# Machine-learning estimates (not calculations)

Formula; Theory; Interfacial dipole [eV]
TiSi(110)/SnO₂(101) stack; ML-r²SCAN+rVV10; -1.56